Surrogate-model predictions for possibly hypothetical materials.

[ML-HSE06] ZnBa3O7·3H2O [R-3]: estimated E_gap = 3.9 eV
[ML-r2SCAN] In20Be20AlSb19 [P4]: estimated E_gap = 0.0 eV
[ML-r2SCAN+rVV10] amorphous aluminum silicon boron oxynitride (Al0.77Si0.12B0.11O1.059N0.334) (remark: a learned potential made the glass): tensile modulus = 161 GPa
[ML-r2SCAN] amorphous silicon magnesium yttrium oxynitride (Si0.88Mg0.07Y0.05O1.096N0.54) (remark: a learned potential made the glass): formation energy per atom = -2.2 eV per atom
[ML-GW (G0W0 from r2SCAN)] F1 Nb2 O4 [P21/c]: estimated E_gap = 1.0 eV
[ML-r2SCAN+rVV10 with HSE06 band edges] cubic HfO2(110) deposited on Sb2Se3(100): valence band step from Sb2Se3 to HfO2 = -1.7 eV
[ML-r2SCAN+rVV10] a-Y0.43Zr0.31Si0.26O1.78 (remark: a learned potential made the glass): formation energy per atom = -3.6 eV per atom
[ML-r2SCAN] Ca5 Ir2 [C2/c]: shear modulus μ = 19 GPa
[ML-r2SCAN+rVV10 with HSE06 band edges] CoCr2O4(110) deposited on Li2ZrF6(10-10): valence band step from Li2ZrF6 to CoCr2O4 = 4.6 eV
[ML-r2SCAN] ZnAu2SiSe4 [C2221]: high-frequency dielectric constant ε∞ = 7.3
[ML-r2SCAN] B1 Ga2 N4 Ta1 [P1], (2-10) surface plane: specific surface energy = 1.2 J m-2
[ML-r2SCAN] Lu1 Ni5 Zr4 [P4/mmm]: bulk modulus = 135 GPa
[ML-r2SCAN] Cu4 Lu1 Mg1 [F-43m], copper–magnesium anti-site defect pair, charge: 0: swap energy ΔE_swap for two nearby atoms = 0.8 eV
[ML-r2SCAN] Hg2ZrO4 [Pnma]: κL (avg., isotopically pure, 300 K, r2SCAN-BTE) = 2.1 W/(m·K)
[ML-r2SCAN] Cs2 Li4 O3 [I4/mmm], (112) surface plane: r²SCAN ΔE_ads(H) = -0.4 eV
[ML-r2SCAN+rVV10] Ag3 As4 Li9 [I-42m]: shear modulus μ = 34 GPa
[ML-r2SCAN] Nb5CuB3 [Pm]: bulk modulus = 232 GPa
[ML-r2SCAN with HSE06 band edges] La3S4/Si(001) Schottky junction, with Hf segregated at the interface (remark: this method failed a lab check): Schottky barrier to the conduction band = 0.1 eV
[ML-r2SCAN] B8 Hf1 Hg1 In5 O24 Sc1 [R3], neutral O vacancy defect, O-rich: defect formation energy = 4.1 eV
[ML-r2SCAN+rVV10 with HSE06 band edges] Cd1 Ge1 S2 [P3m1], Cd vacancy defect, in the growth that favours it most (remark: further charges may be stable): formation energy ΔEf with the Fermi level at the center of the bandgap = 0.5 eV
[an ML model of a learned potential] amorphous As65Ta35 oxynitride with 33% N: density (d) = 5.4 g cm⁻³
[ML-r2SCAN+rVV10] a-Ta0.94Ge0.06O2.47 (remark: a learned potential made the glass): mass per unit volume = 7.3 g cm⁻³
[ML-r2SCAN+rVV10] ML MoS2 supported on VN(100): energy per unit area to separate the interface into unrelaxed slabs = 0.7 J m-2
[ML-r2SCAN] Cu1 Li2 Sb1 [F-43m]: static dielectric constant ε0 = 23